{"formula": "Nb4Cr2SeS2", "sg": "C2/m", "xc": "ML-r²SCAN", "lowest plasma frequency ωp [eV]": 1.58}
{"formula": "Ni3Co", "sg": "P6322", "xc": "ML-r²SCAN", "bulk modulus of elasticity [GPa]": 221}